Machine-learning estimates, not calculations

{"compound": "wurtzite aluminum nitride", "space_group": "P6_3mc, No. 186", "system": "rhenium dopant on an aluminum site adjacent to a gallium dopant on an aluminum site", "method": "ML-predicted hybrid DFT (HSE06)", "remark": "shallow levels aren't counted", "(0/+1) donor level above the valence band [eV]": 3.32}
{"compound": "4H-silicon carbide", "system": "titanium dopant on a silicon site adjacent to an antimony dopant on a silicon site", "method": "ML-hybrid DFT (HSE06)", "complex binding energy (positive = bound) for neutral defects [eV]": 0.61}
{"compound": "zinc-blende GaAs", "space_group": "F-43m", "system": "Cl on As's site next to interstitial Cu", "method": "ML-estimated hybrid DFT (HSE06)", "complex binding energy (positive = bound) for (Cl_As-Cu_i)^+3 formed from Cl_As^+2 + Cu_i^+1 [eV]": -0.44}
{"compound": "HZO (HfZrO4)", "space_group": "Pc, No. 7", "system": "yttrium dopant on a zirconium site adjacent to a germanium dopant on a zirconium site, compositionally ordered alloy", "method": "ML-hybrid DFT (HSE06)", "complex binding energy (positive = bound) for (Ge_Zr-Y_Zr)^+1 formed from Ge_Zr^+1 + Y_Zr^0 [eV]": 0.36}
{"compound": "diamond cubic silicon", "space_group": "Fd-3m, No. 227", "system": "zinc at a substitutional site adjacent to palladium at a substitutional site", "method": "ML-predicted hybrid DFT (HSE06)", "remark": "shallow levels aren't counted", "(-1/0) acceptor level above the valence band [eV]": 0.93}
{"compound": "tetragonal SrTiO3", "space_group": "I4/mcm", "system": "Li on Ti's site next to a vacancy of Ti", "method": "ML-hybrid DFT (HSE06)", "remark": "shallow levels aren't counted", "(-3/-1) transition level above the valence band [eV]": 1.25}
{"compound": "monoclinic hafnium dioxide", "space_group": "P2_1/c, No. 14", "system": "sodium dopant on a hafnium site adjacent to a copper dopant on a hafnium site", "method": "surrogate hybrid DFT (HSE06)", "remark": "shallow levels aren't counted", "(-4/-3) transition level above the valence band [eV]": 2.13}
{"compound": "CuAu-I ordered InGaAs2", "space_group": "P-4m2", "system": "Al on In's site next to S on As's site, an ordered alloy", "method": "ML-predicted hybrid DFT (HSE06)", "complex binding energy (positive = bound) for (Al_In-S_As)^+1 formed from Al_In^0 + S_As^+1 [eV]": -0.09}
{"compound": "rhombohedral lanthanum aluminum oxide", "system": "titanium dopant on an aluminum site adjacent to an indium dopant on an aluminum site", "method": "ML-hybrid DFT (HSE06)", "complex binding energy (positive = bound) for neutral defects [eV]": 0.04}
{"compound": "θ-aluminium oxide", "system": "nitrogen dopant on an oxygen site adjacent to a lithium dopant on an aluminum site", "method": "estimated hybrid DFT (HSE06)", "remark": "shallow levels aren't counted", "(+1/+2) double donor level above the valence band [eV]": 1.65}
{"compound": "zinc-blende indium(III) phosphide", "system": "gallium dopant on a phosphorus site adjacent to an arsenic dopant on an indium site", "method": "surrogate hybrid DFT (HSE06)", "remark": "shallow levels aren't counted", "(0/+1) donor level above the valence band [eV]": 0.43}
{"compound": "titania (TiO2)", "space_group": "P4_2/mnm, No. 136", "system": "manganese hopping between interstitial positions, rutile, +2 charge state", "method": "ML-predicted hybrid DFT (HSE06)", "migration barrier [eV]": 0.87}
{"compound": "2H-MoS2", "space_group": "P63/mmc", "system": "Fe on Mo's site next to Mg on Mo's site", "method": "surrogate hybrid DFT (HSE06)", "complex binding energy (positive = bound) for (Fe_Mo-Mg_Mo)^-3 formed from Fe_Mo^0 + Mg_Mo^-3 [eV]": -0.07}
{"compound": "beta-gallia", "system": "phosphorus dopant on a gallium site adjacent to a hafnium dopant on a gallium site", "method": "ML-hybrid DFT (HSE06)", "complex binding energy (positive = bound) for E_F at midgap [eV]": -0.54}
{"compound": "c-boron nitride", "system": "hafnium dopant on a boron site adjacent to a hafnium dopant on a boron site", "method": "ML-estimated hybrid DFT (HSE06)", "complex binding energy (positive = bound) for (Hf_B-Hf_B)^+1 formed from Hf_B^0 + Hf_B^+1 [eV]": 0.92}
{"compound": "diamond-cubic germanium", "system": "tellurium at a substitutional site adjacent to carbon at a substitutional site", "method": "ML-estimated hybrid DFT (HSE06)", "complex binding energy (positive = bound) for (C_Ge-Te_Ge)^+1 formed from C_Ge^0 + Te_Ge^+2 + e⁻ [eV]": 0.17}
{"compound": "zircon (ZrSiO4)", "system": "lanthanum dopant on a zirconium site adjacent to a cadmium dopant on a silicon site", "method": "surrogate hybrid DFT (HSE06)", "remark": "shallow levels aren't counted", "(0/+1) donor level above the valence band [eV]": 0.32}
{"compound": "InGaZnO4", "space_group": "P2/m", "system": "B on In's site next to interstitial Li, an ordered alloy", "method": "surrogate hybrid DFT (HSE06)", "remark": "shallow levels aren't counted", "(+1/+2) double donor level above the valence band [eV]": 0.09}
{"compound": "periclase (magnesia)", "system": "manganese interstitial adjacent to an yttrium dopant on a magnesium site", "method": "ML-estimated hybrid DFT (HSE06)", "complex binding energy (positive = bound) for (Y_Mg-Mn_i)^+3 formed from Y_Mg^+1 + Mn_i^+2 [eV]": -0.9}
{"compound": "zinc-blende GaSb", "space_group": "F-43m", "system": "N on Sb's site next to Ti on Ga's site", "method": "surrogate hybrid DFT (HSE06)", "remark": "shallow levels aren't counted", "(-1/0) acceptor level above the valence band [eV]": 0.6}
{"compound": "wurtzite gallium(III) nitride", "system": "nitrogen self-interstitial adjacent to a lanthanum dopant on a gallium site", "method": "estimated hybrid DFT (HSE06)", "remark": "shallow levels aren't counted", "(-1/0) acceptor level above the valence band [eV]": 2.48}
{"compound": "m-zirconium oxide", "system": "chlorine dopant on an oxygen site adjacent to a barium dopant on a zirconium site", "method": "ML-estimated hybrid DFT (HSE06)", "complex binding energy (positive = bound) for (Ba_Zr-Cl_O)^+3 formed from Ba_Zr^0 + Cl_O^+3 [eV]": 1.27}
{"compound": "alpha-quartz SiO2", "space_group": "P3221", "system": "As on Si's site next to interstitial Li", "method": "surrogate hybrid DFT (HSE06)", "remark": "shallow levels aren't counted", "(+1/+2) double donor level above the valence band [eV]": 2.83}
{"compound": "wurtzite beryllia", "space_group": "P6_3mc, No. 186", "system": "iron interstitial adjacent to a gallium dopant on an oxygen site", "method": "surrogate hybrid DFT (HSE06)", "remark": "shallow levels aren't counted", "(+5/+6) transition level above the valence band [eV]": 0.69}